- Al1 Nd1 Sc1 Y1 [C2/c]: ML-DFT-r2SCAN perceptual lightness L* 79.5